Estimates, from a fitted model

Columns: ML-estimated electrical resistivity [μΩ·cm]; ML-estimated Debye temperature [K]; ML-estimated linear expansion coefficient [10⁻⁶/K]; ML-estimated volume per atom [Å³]
Zr2Al0.4Sn0.6C: 40.8, 462, 8.2, 17.36
NbH: 20.3, 441, 8.5, 10.17
Cu3In: 6.5, 267, 18.6, 13.94
Ru8O23: 152, 479, 8.5, 11.25
HfOSi: 44.4, 500, 8.2, 13.39
NiPPd: 66, 267, 13.6, 12.49
Cu2Os3O9: 124, 405, 5.6, 10.67
Hf2SN (P63/mmc, no. 194): 36.1, 414, 7.9, 14.32
GdAl0.32Si1.68: 69, 354, 12.2, 19.60
NbPtSn (Pnma, no. 62): 170, 231, 10.7, 18.12
Sr0.56Dy0.44MgPt: 31.5, 213, 14.8, 22.8
Er2Cu2Ge (P4/mbm): 46.9, 291, 13.8, 18.93
CeSiSn: 61, 271, 13.7, 24.3
MoNiP2: 56, 528, 9.1, 13.30
LaMnB4 (Pbam, no. 55): 98, 688, 8.0, 10.92
Os0.93Pt0.07: 11.6, 455, 5.3, 14.11
Ni0.46Sb0.54: 20.5, 290, 13.2, 17.72
LaAg0.44Au0.56In2: 60, 213, 16.3, 24.6
HoNi4P2: 83, 429, 12.2, 12.93
V2AlB: 31.0, 704, 8.6, 11.98
CeSAl3 (I4mm, no. 107): 66, 359, 12.8, 20.4
Ba0.42La0.58B6: 18.0, 803, 5.5, 10.46
Sb2Cu (Fm-3m, no. 225): 27.2, 231, 13.9, 22.8
NiSbTe: 33.6, 256, 12.7, 20.9